{"formula": "Si₁₋ₓGeₓ (x = 0.875)/Hg₀.₁₂₅Zn₀.₁₂₅Mg₀.₇₅S₀.₆₈₇₅Se₀.₃₁₂₅ heterostructure, coherently strained to (001)-oriented In₀.₃₇₅Al₀.₆₂₅As", "xc": "ML-HSE06+SOC", "estimated Eg(Hg₀.₁₂₅Zn₀.₁₂₅Mg₀.₇₅S₀.₆₈₇₅Se₀.₃₁₂₅) [eV]": 2.83}
{"formula": "Hf₂N₂S(213̄0) slab", "sg": "P6₃/mmc", "case": "from the bulk band edges", "xc": "ML-r²SCAN", "electron affinity (EA) [eV]": 3.70}
{"formula": "BeBON", "sg": "P21/c", "xc": "ML-r²SCAN", "C66 [GPa]": 171.3}
{"formula": "Y₂Rh₃Al₅", "sg": "P2/m", "xc": "ML-r2SCAN+rVV10", "cohesive energy [eV/atom]": 5.39}
{"formula": "Sr₃Ag₄Al₄", "sg": "Immm", "xc": "ML-r²SCAN", "unscreened free-carrier plasma energy ħω_p [eV]": 4.29}
{"formula": "Sr2BaGa4Al3", "sg": "R-3m", "xc": "ML-r²SCAN", "imaginary part of the interband dielectric function at 1.25 eV": 17.4}
{"formula": "KTlSi2B2Ir6", "sg": "P-3c1", "xc": "ML-r²SCAN", "vt [km/s]": 2.12}
{"formula": "LaMnBC", "sg": "P4/nmm", "xc": "ML-r²SCAN", "Pugh ratio (K/G)": 1.86}